ML-r2SCAN and r2SCAN+rVV10 predicts that monoclinic Sr18InAuS17 [No. 8] has a low-frequency dielectric constant of 13.2.

ML-r2SCAN and HSE06 gives hexagonal SrPu2O6 [No. 193] a low-frequency dielectric constant of 15.6.